Estimates from a network trained on simulations (not first-principles results)

SrNiO$_{2}$ (space group No. 194) by ML-r2SCAN+U -> n$_{max}$ − n$_{min}$ 0.16